# Values estimated by a neural network for materials that may not exist (not calculations)

Compound, Space group, System, Theory, Activation barrier for hopping [eV]
CdSiP2, I-42d, "Cd migration by the interstitial mechanism, charge: 2, path: the easiest", ML-r²SCAN on a learned potential's paths, 0.16